Surrogate-model predictions

{"formula": "zinc-blende CdTe", "case": "In on Cd's site next to Si on Cd's site", "xc": "estimated HSE06", "charge-neutral pair binding energy [eV]": 0.23}
{"formula": "MgO", "case": "C interstitial in charge state -2, rock-salt", "xc": "ML-r2SCAN", "hopping barrier for long-range diffusion [eV]": 2.24}
{"formula": "fluorite CaF2", "case": "interstitial Ge atom with charge -2", "xc": "ML-estimated r2SCAN", "long-range migration barrier [eV]": 1.06}
{"formula": "β-Ga2O3", "sg": "C2/m", "case": "nearest-neighbor pair of N replacing an O atom and Mo at a Ga site", "xc": "ML-HSE06", "binding energy (positive if they attract) (Mo_Ga(+1) + N_O(-1) → Mo_Ga–N_O(0)) [eV]": 0.84}
{"formula": "θ-Al2O3", "sg": "C2/m", "case": "interstitial Co with Sr on the Al sublattice as its nearest neighbour", "xc": "surrogate HSE06", "binding energy of the pair in charge state +2 [eV]": 0.59}
{"formula": "4H-SiC", "case": "Ru on the C sublattice immediately neighbouring one Sn atom in place of a host C atom", "xc": "surrogate HSE06", "energy released by the reaction Ru_C(+1) + Sn_C(0) → Ru_C–Sn_C(+1) [eV]": 0.33}
{"formula": "In2O3", "sg": "Ia-3", "case": "Mn_In–V_In complex [+1], bixbyite", "xc": "ML-predicted HSE06", "hopping barrier for long-range diffusion [eV]": 2.64}
{"formula": "o-HfO2", "sg": "Pca21", "case": "I at an O site paired with an O_i interstitial", "xc": "surrogate HSE06", "binding energy (positive if they attract) (Fermi level at mid-gap) [eV]": 1.11}
{"formula": "rutile SnO2", "case": "Ga on Sn's site next to interstitial Cu", "xc": "ML-predicted HSE06", "binding energy for E_F pinned at the valence band's top [eV]": 0.84}
{"formula": "wurtzite ZnO", "case": "one Be atom in place of a host Zn atom immediately neighbouring the As_Zn substitutional defect", "xc": "estimated HSE06", "binding energy (positive if they attract) (between neutral defects) [eV]": 0.22}
{"formula": "rutile GeO2", "sg": "P42/mnm", "case": "N replacing an O atom beside Cl replacing an O atom", "xc": "estimated HSE06", "binding energy (attraction positive) for Cl_O(+1) + N_O(+3) → Cl_O–N_O(+4) [eV]": -0.52}
{"formula": "Hf0.5Zr0.5O2 in hafnia's polar orthorhombic form, with Hf and Zr in alternate (001) planes", "case": "C on O's site next to interstitial F", "xc": "ML-HSE06", "binding energy in the neutral charge state [eV]": 3.26}